Learned estimates of DFT results for real and hypothetical materials (not calculations).

Calculations on single-layer molybdenum ditelluride in contact with platinum(100) with ML-r²SCAN+rVV10 yield an energy per unit area to separate the interface into unrelaxed slabs of 1.73 J m⁻².
With ML-r2SCAN, we obtain for PdAu₃Al₂ (C2/m, #12) a plasma frequency of 5.54 eV.
Calculations on a substitutional O dopant (O_N) in nitrogen (Fd3̄m, #227) with ML-HSE06 (remark: further charges may be stable) yield a (+/0) charge transition level above the VBM of 2.60 eV.
Calculations on diffusion of interstitial C in K₂B₃C₃ (P321, #150) (path: the easiest) with ML-r²SCAN on a learned potential's paths yield a migration energy of 1.01 eV.
Calculations on the (10-14) surface of Na4CdP2 (R-3m) (from the bulk band edges) with ML-HSE06 yield an E_vac − E_VBM of 3.44 eV.
With ML-HSE06, we obtain for the (101̄3) surface of Sm₂Te₃O₁₂ (P3̄m1, #164) (from the bulk band edges) (remark: 4f levels left out) an E_vac − E_VBM of 8.34 eV.
Calculations on Tl(0001) on SrF2(111) (fluorite structure) with ML-r²SCAN+rVV10 (remark: this method failed a lab check) yield a work of separation W_sep of 0.31 J m⁻².
With ML-HSE06, we obtain for the (110) surface of cesium auride (Pm3̄m, #221) (from the bulk band edges) an E_vac − E_VBM of 3.52 eV.
Calculations on cadmium tin phosphide (101) [I4̄2d] with a calcium(110) [Fm3̄m] overlayer with ML-r²SCAN+rVV10 with HSE06 band edges (remark: this method failed a lab check) yield a Schottky barrier height for electrons of 0.05 eV.
With ML-r2SCAN, we obtain for BaY₆ZnGaNi₄ (I4̄2m, #121) a bulk modulus B0 of 55 GPa.
With ML-HSE06, we obtain for Cd₂HgPtS₂I₆ (P1̄, #2) an ε_inf of 5.69.
With ML-r²SCAN+rVV10, we obtain for Ti₀.₇₉Si₀.₁₄Ba₀.₀₇O₁.₉₃ glass (remark: a learned potential made the glass) an elastic modulus (E) of 102 GPa.
Calculations on the (101) surface of ThFeCoSi₂ (I4̄m2, #119) with ML-r2SCAN yield an electron work function of 4.25 eV.
Calculations on germanium(110) [Fd3̄m] with a CaTi₂O₄(021) [Cmcm] overlayer with ML-r²SCAN+rVV10 with HSE06 band edges (remark: this method failed a lab check) yield a Schottky barrier height for electrons of 0.87 eV.
Calculations on the β-(AlₓGa₁₋ₓ)₂O₃ (x = 0.25)/β-AlInₓGa₁₋ₓO₃ (x = 0.5) interface on a (2̄01) β-AlGaO₃ substrate with an ML model of a dielectric-dependent hybrid+SOC (remark: this method failed a lab check) yield a valence band offset (first layer relative to the second layer) of -0.35 eV.
Calculations on Tl(0001) on KCl(001) (rock salt structure) with ML-r²SCAN+rVV10 with HSE06 band edges yield a Schottky barrier height for electrons of 2.54 eV.